Machine-learning estimates for real and hypothetical materials.

compound, space group, system, functional, remark, result
CdCuSi4O10, P4/ncc, "Cd migration by the vacancy mechanism, charge: 2, path: the easiest", ML-HSE06 on a learned potential's paths, -, migration barrier 1.87 eV
amorphous Zn15.4Ga14.1Te7.5Al4.6O58.4, -, -, ML-DFT (r2SCAN), a learned potential made the glass, static dielectric constant 12.4
Pd5Ca4Sr, P4/mmm, -, ML-DFT (r2SCAN), -, formation energy -0.63 eV/atom
Lu2SrO4, Cmcm, -, ML-PBE0, -, static dielectric constant 17.6
amorphous Ba31.2Zr8.5Al4.9O55.5, -, -, ML-r2SCAN+rVV10, a learned potential made the glass, Young's modulus 49.8 GPa
omega-Hf, -, dilute Mo impurity, ML-DFT (r2SCAN), -, heat of solution from its element 1.03 eV
Rh9Mg2La(10-11) slab, R-3m, -, ML-DFT (r2SCAN), -, surface energy 1.78 J/m2
Ca0.5Pb0.5Zr0.25Ti0.75O3/AgTaO3 on CaTiO3(001), -, -, an ML model of a dielectric-dependent hybrid + SOC, this method failed a lab check, electron barrier from the first layer into the second 0.05 eV
Fe2Pt3Ir(110) slab, I-42d, -, ML-DFT (r2SCAN), -, work function 5.00 eV
InRb3S3, C2/m, -, ML-r2SCAN+rVV10, -, electron effective mass 0.36 m_e
Pt3Te4 deposited on AlGaN2(10-10), -, -, ML-r2SCAN with HSE06 band edges, this method failed a lab check, electron barrier 2.33 eV
MnK2F6, P-43n, -, ML-hybrid DFT (HSE06), -, electronic permittivity 2.15
NiB on Si(110), -, -, ML-DFT (r2SCAN), -, interface energy 0.40 J/m²
Ca2MgBeO4, Cm, Li on Mg's site, "an ML model of the study of a defect (r2SCAN+rVV10, against HSE06's band edges, with one trapped carrier's self-interaction removed)", further charges may be stable, "defect's formation energy in mid-gap, under the growth that favours it -0.59 eV"
Bi2Ca2Ba(10-11) slab, P-3m1, from the bulk band edges, ML-r2SCAN+rVV10, -, ionization potential 3.50 eV
NbCrN on ZnO(000-1), -, -, ML-r2SCAN with HSE06 band edges, this method failed a lab check, electron barrier 0.06 eV